Machine-learning estimates, not calculations

* tetragonal Ta$_{3}$B$_{2}$(100) on an orthorhombic PtGe$_{2}$(110) substrate: ML-r2SCAN+rVV10 work of separation 3.42 J/m²